# A fitted model's guesses for real and hypothetical materials

When a Pm substitutional on Cd in ordered Cd0.5Zn0.5S (Pna21) (in the growth that favours it most) is calculated with ML-r²SCAN with HSE06 band edges (remark: further charges may be stable), the midgap formation energy is 0.63 eV.

When O on Sn's site in Cu2NiAg4Sn2O9 (Imm2) (in the growth that favours it most) is calculated with ML-r²SCAN+rVV10 with HSE06 band edges (remark: further charges may be stable), the midgap formation energy is 3.90 eV.

When a vacant S site in Y2CaS4 (Cmmm) (in the growth that favours it most) is calculated with ML-r²SCAN with HSE06 band edges (remark: further charges may be stable), the midgap formation energy is 0.12 eV.

We ran ML-r²SCAN with HSE06 band edges on a Mn substitutional on Sc in TiSc2CaO6 (R3) (in the growth that favours it most) (remark: further charges may be stable) and found that its midgap formation energy is -0.02 eV.

When Mg on B's site in BN (P63/mmc) is calculated with an ML model of the study of a defect (r²SCAN+rVV10, against HSE06's band edges) (remark: further charges may be stable), the energy of formation of the defect with the Fermi energy at the gap centre, in the growth limit that favours it is 4.70 eV.

We ran ML-r²SCAN+rVV10 with HSE06 band edges on an O substitutional on Sb in ordered In0.8Al0.2Sb (P-1) (in the growth that favours it most) (remark: further charges may be stable) and found that its midgap formation energy is 3.42 eV.

We ran ML-r²SCAN with HSE06 band edges on C on P's site in InGa2AsP2 (P-43m) (in the growth that favours it most) (remark: further charges may be stable) and found that its midgap formation energy is 1.68 eV.

We ran ML-r²SCAN with HSE06 band edges on a Cl substitutional on O in YPO4 (I41/amd) (in the growth that favours it most) (remark: further charges may be stable) and found that its midgap formation energy is 3.02 eV.

We ran ML-r²SCAN with HSE06 band edges on a Ba substitutional on O in Ta6Sr3Si4O26 (P-62m) (in the growth that favours it most) (remark: further charges may be stable) and found that its midgap formation energy is -0.05 eV.

We ran an ML model of the study of a defect (r²SCAN+rVV10, against HSE06's band edges) on H at an interstitial site in BSe (R-3m) (remark: further charges may be stable) and found that its energy of formation of the defect with the Fermi energy at the gap centre, in the growth limit that favours it is 2.58 eV.

When a F substitutional on O in GaInZnO4 (R3m) (in the growth that favours it most) is calculated with ML-r²SCAN with HSE06 band edges (remark: further charges may be stable), the midgap formation energy is -1.14 eV.

We ran ML-r²SCAN with HSE06 band edges on Ni vacancy in NiSi (P213) (in the growth that favours it most) (remark: further charges may be stable) and found that its midgap formation energy is 0.57 eV.

When antisite Se on the Ga sublattice in orthorhombic GaAgSe2 (in the growth that favours it most) is calculated with ML-r²SCAN with HSE06 band edges (remark: further charges may be stable), the midgap formation energy is 1.55 eV.

We ran an ML model of the study of a defect (r²SCAN, against HSE06's band edges, with one trapped carrier's self-interaction removed) on a Na substitutional on Sr in SrGeO3 (F222) (remark: further charges may be stable) and found that its energy of formation of the defect with the Fermi energy at the gap centre, in the growth limit that favours it is 0.88 eV.

When a Sn substitutional on In in ordered CuIn0.5Al0.5Te2 (I-42m) (in the growth that favours it most) is calculated with ML-r²SCAN with HSE06 band edges (remark: further charges may be stable), the midgap formation energy is 0.63 eV.

We ran ML-r²SCAN with HSE06 band edges on a C substitutional on P in ordered MgSiAs0.5P1.5 (C2) (in the growth that favours it most) (remark: further charges may be stable) and found that its midgap formation energy is 2.12 eV.

When a Te substitutional on Ge in BaGe4O9 (P321) (in the growth that favours it most) is calculated with ML-r²SCAN with HSE06 band edges (remark: further charges may be stable), the midgap formation energy is 1.07 eV.

We ran ML-r²SCAN+rVV10 with HSE06 band edges on a vacant S site in ZnCaS2 (Pna21) (in the growth that favours it most) (remark: further charges may be stable) and found that its midgap formation energy is 1.91 eV.

We ran an ML model of the study of a defect (r²SCAN+rVV10, against HSE06's band edges) on H at an interstitial site in Pb2Se5 (P1) (remark: further charges may be stable) and found that its energy of formation of the defect with the Fermi energy at the gap centre, in the growth limit that favours it is 0.69 eV.

When Sb on Te's site in TeO2 (P41212) is calculated with an ML model of the study of a defect (r²SCAN, against HSE06's band edges) (remark: further charges may be stable), the energy of formation of the defect with the Fermi energy at the gap centre, in the growth limit that favours it is 0.46 eV.

When a Pd substitutional on Ba in Sc2BaSi3O10 (P21/m) (in the growth that favours it most) is calculated with ML-r²SCAN with HSE06 band edges (remark: further charges may be stable), the midgap formation energy is 1.67 eV.

When a Nb substitutional on W in WZn2O4 (C2/c) (in the growth that favours it most) is calculated with ML-r²SCAN with HSE06 band edges (remark: further charges may be stable), the midgap formation energy is 0.32 eV.

We ran ML-r²SCAN with HSE06 band edges on a Cl substitutional on Se in Mo2RuSe4 (P-1) (in the growth that favours it most) (remark: further charges may be stable) and found that its midgap formation energy is 0.47 eV.

We ran ML-r²SCAN with HSE06 band edges on a vacant N site in ordered Ga0.25Al0.75N (P-43m) (in the growth that favours it most) (remark: further charges may be stable) and found that its midgap formation energy is 2.94 eV.

We ran an ML model of the study of a defect (r²SCAN, against HSE06's band edges) on Zn at an interstitial site in Na2PtSe2O6 (C2/m) (remark: further charges may be stable) and found that its energy of formation of the defect with the Fermi energy at the gap centre, in the growth limit that favours it is 3.31 eV.

We ran ML-r²SCAN with HSE06 band edges on a Zn substitutional on Nb in langasite-type NbAl3Ca3Si2O14 (in the growth that favours it most) (remark: further charges may be stable) and found that its midgap formation energy is 0.99 eV.

When Fe on Mg's site in MgCdGe2P4 (I-4) (in the growth that favours it most) is calculated with ML-r²SCAN with HSE06 band edges (remark: further charges may be stable), the midgap formation energy is 1.17 eV.

When a Cd substitutional on In in In4Rb2CsO7 (P1) is calculated with an ML model of the study of a defect (r²SCAN, against HSE06's band edges) (remark: further charges may be stable), the energy of formation of the defect with the Fermi energy at the gap centre, in the growth limit that favours it is 0.65 eV.

When a La substitutional on Ca in Ca2BN2Cl (Pnma) (in the growth that favours it most) is calculated with ML-r²SCAN with HSE06 band edges (remark: further charges may be stable), the midgap formation energy is -0.27 eV.

When antisite Pd on the Ca sublattice in PdCaF6 (R-3) (in the growth that favours it most) is calculated with ML-r²SCAN with HSE06 band edges (remark: further charges may be stable), the midgap formation energy is 0.37 eV.

We ran ML-r²SCAN with HSE06 band edges on Co on Ta's site in Ba2CoTaO6 (Fm-3m) (in the growth that favours it most) (remark: further charges may be stable) and found that its midgap formation energy is 1.04 eV.

We ran ML-r²SCAN with HSE06 band edges on a Cl substitutional on Se in ordered Mg0.5Zn0.5Se0.5S0.5 (P3m1) (in the growth that favours it most) (remark: further charges may be stable) and found that its midgap formation energy is 0.00 eV.